Surrogate-model predictions

[ML-r2SCAN meta-GGA] tetragonal zirconia (space group No. 137), interstitial Ni diffusion, q=0: migration barrier = 1.27 eV